Predictions of a model fitted to DFT for known or invented materials.

When melt-quenched amorphous Al0.82Mg0.12Hf0.06O1.47 is calculated with ML-r2SCAN+rVV10 (remark: a learned potential made the glass), the formation energy E_f is -3.2 eV per atom.